These calculated values have been blurred a little, so none is exact

monoclinic HfO2, Mg at a Hf site next to substitutional Mg on the Hf sublattice by approximate HSE06 (remark: the host may rearrange around Mg_Hf–Mg_Hf(-1)) -> -1/-2 thermodynamic level (from VBM) 1.25 eV
Y2O3, Mn on interstitial sites, q = +3, bixbyite, unpaired electrons: 4 by approximate r2SCAN (remark: r2SCAN's barrier changed by -0.33 eV from the smaller supercell to the larger, so it may not be converged in the cell's size) -> migration enthalpy (in all three dimensions) 0.99 eV
La2O3 (P-3m1), Cr migration by the interstitial mechanism, hexagonal, charge +3, unpaired electrons: 3 by approximate HSE06 (remark: The lowest form's or the saddle's largest moves, in the smaller cell and then in HSE06, add up to over 0.8 Å, so HSE06's value is less sure) -> rate-limiting migration barrier (within the (0 0 1) plane) 1.17 eV
baddeleyite (ZrO2), nearest-neighbor pair of substitutional N on the O sublattice and a N_O substitution by approximate HSE06 (remark: N_O–N_O(+6) may not be converged) -> pair binding energy for a Fermi level at the host's own trapped hole's level -2.09 eV
Hf0.5Zr0.5O2 in hafnia's polar orthorhombic form, with Hf and Zr in alternate (001) planes, Y at a site normally held by Zr with W at a site normally held by Hf as its nearest neighbour by approximate HSE06 -> binding energy of the pair in charge state -1 -0.01 eV
α-quartz GeO2 (P3121), Al on the Ge sublattice next to one N atom in place of a host O atom by approximate HSE06 -> neutral complex dissociation energy 0.93 eV
4H-SiC, silicon vacancy by approximate HSE06 (remark: v_Si(+1) can rearrange into a lower defect; v_Si can rearrange into a lower defect; at or just beyond a band edge in HSE06) -> E_C − ε(+1/0) 3.14 eV
wurtzite AlN, complex of a Mg atom occupying an Al site and Zn replacing an Al atom by approximate HSE06 -> binding energy of the +1 complex 0.02 eV
Al2O3 (R-3c), Pd migration by the interstitial mechanism, corundum, charge +2, unpaired electrons: 2 by approximate HSE06 (remark: If the spin changes on the way, to 0 unpaired electrons, the barrier in r2SCAN could be as low as 2.42 eV; If the spin changes on the way, to 0 unpaired electrons, the barrier in HSE06 could be as low as 2.41 eV) -> migration enthalpy (in all three dimensions) 3.42 eV
bulk 2H-MoS2, 1NN complex of a single Cl atom replacing S with Ta substituting for Mo by approximate HSE06 -> neutral-state association energy 2.12 eV
hafnon, HfSiO4, vacancy of Hf next to a vacancy of O by approximate HSE06 (remark: v_Hf(-4) may not be converged) -> pair binding energy at total charge -3 2.94 eV
GaP (F-43m), Na_i, q = +1, zinc-blende by approximate r2SCAN -> kinetic barrier to long-range diffusion (in all three dimensions) 1.29 eV
diamond, Al_C-B_C complex by approximate HSE06 -> binding energy evaluated at the conduction band's bottom -3.25 eV
germanium, Ga_Ge-Ga_Ge complex by approximate HSE06 (remark: Ga_Ge–Ga_Ge(0) may not be converged; Ga_Ge–Ga_Ge(-1) may not be converged) -> depth of the 0/-1 level below the CBM 0.25 eV